Approximate values from a learned model

Q: What does ML-r²SCAN+rVV10 give for CuTe3Ir3N2 in P1?
A: The atomisation energy per atom is 4.9 eV per atom.

Task: estimate the ML-r²SCAN+U result for orthorhombic CsF$_5$PdZn in Imma.
Answer: C13 38 GPa

Q: What does ML-r²SCAN+rVV10 and r²SCAN give for Ca2La2Y2Ag2Te9 in R-3m?
A: The highest longitudinal-optic (LO) polar mode frequency is 211 cm-1.

Q: What does ML-r²SCAN shifted to the HSE06 gap give for RaRuCrO6 in P-1?
A: The birefringence at 589 nm is 0.7.

Q: What does ML-r2SCAN meta-GGA give for tetragonal Ca$_3$HfNb$_2$O$_{19}$S$_3$ in I4$_1$/a?
A: The C44 is 44 GPa.

Task: estimate the ML-r2SCAN meta-GGA result for rhombohedral NaO$_6$SbSr$_3$ in R-3c.
Answer: κ$_L$,min 1.2 W m-1 K-1

Task: estimate the ML-r2SCAN meta-GGA result for Ca4FeAs in C2/c.
Answer: bulk resistivity times mean free path along the axis where the product is largest 159 ×10⁻¹⁶ Ω m²

Q: What does ML-r²SCAN+rVV10 give for MgCu$_2$(110) deposited on GaAs(110), coincidence cell 2?
A: The smallest cross-interface atomic separation is 2.4 angstrom.